Properties predicted by machine learning (not simulated directly).

When the ScCuC2 (001) surface [No. 38] is calculated with ML-r²SCAN, the adsorption energy of O by r2SCAN is -1.48 eV.
When RbNaPtP2 [No. 63] is calculated with ML-r²SCAN, the bulk modulus is 34.3 GPa.
When LaAgTeS4 [No. 146] is calculated with ML-r²SCAN+rVV10, the shear modulus is 10.0 GPa.
When Cs2PbBi2 [No. 12] is calculated with ML-r²SCAN+rVV10, the estimated band gap is 0.10 eV.
We ran ML-r²SCAN+rVV10 with HSE06 band edges on the Sn (101)/ML ZrS3 junction (remark: this method failed a lab check) and found that its electron barrier is 0.10 eV.
We ran ML-r²SCAN on FeB4 on Si(001), with segregated Pt and found that its interface energy is 1.03 J/m².
We ran ML-r²SCAN+rVV10 on a dilute solid solution of gallium in Bi [No. 166] and found that its heat of solution from its element is 0.59 eV.
We ran ML-r²SCAN on the interface between WB and BAs (001) and found that its interface energy is 2.00 J/m².
We ran ML-r²SCAN on Zr6CuZn5 [No. 71] and found that its formation energy is -0.26 eV/atom.
We ran ML-r²SCAN+rVV10 on Sr3Al10In3Sb9As6 [No. 5] and found that its formation energy is -0.51 eV/atom.
When the Si0.6Ti0.4O1.71N0.19/GaN insulator-semiconductor interface is calculated with ML-r²SCAN with hybrid band edges (remark: a learned potential made the glass; this method failed a lab check), the electron barrier is 1.73 eV.
When the Y2Ti3Si4 (001) surface [No. 92] is calculated with ML-r²SCAN+rVV10, the surface energy is 2.02 J/m2.
We ran ML-r²SCAN on ScZr2Zn3 [No. 123] and found that its estimated band gap is 0.00 eV.
We ran ML-r²SCAN+rVV10 with HSE06 band edges on the rock salt-structured CaO (001)–V (110) interface and found that its electron barrier is 1.26 eV.
When migration of the selenium interstitial in Sb3Se2 [No. 39] (ion charge: -2, path: the easiest) is calculated with ML-r²SCAN+rVV10 on a learned potential's paths, the migration barrier is 0.46 eV.
We ran ML-r²SCAN+rVV10 on the Ba3VO (211) surface [No. 221] and found that its surface energy is 0.52 J/m2.
We ran ML-r²SCAN+rVV10 on P213 PdGa (100) with an I4/mmm ZrH2 (101) overlayer (remark: this method failed a lab check) and found that its work of separation is 2.06 J/m².
We ran ML-r²SCAN+rVV10 with HSE06 band edges on Pm-3m RbAu(110) on Fd-3m Si(110), fit 2 and found that its valence offset (film less substrate) is -0.02 eV.
When the Cu_Sn + Sn_Cu antisite pair in Zr2Cu7Sn6 [No. 186] (charge: 0) is calculated with ML-r²SCAN, the energy to exchange two nearby atoms is 1.12 eV.
When Pd on GaN(0001) is calculated with ML-r²SCAN with HSE06 band edges (remark: this method failed a lab check), the electron barrier is 1.47 eV.
When In2MoO6 [Pa-3] is calculated with ML-r²SCAN, the static dielectric constant is 30.2.
When a neutral Si vacancy in Cu2SnSiSe4 [P3121] (Si-rich) is calculated with ML-r²SCAN, the formation energy is 2.13 eV.
When a thulium-for-mercury substitution (Tm_Hg) in ordered Hg0.5Zn0.5Se [No. 31] (at the chemical potential limit most favorable to the defect) is calculated with ML-r²SCAN with HSE06 band edges (remark: further charges may be stable), the formation energy with Fermi level in mid gap is 0.75 eV.
When the (011) surface of ZrTiRh2 [Cmcm] is calculated with ML-r²SCAN, the surface energy is 2.04 J/m2.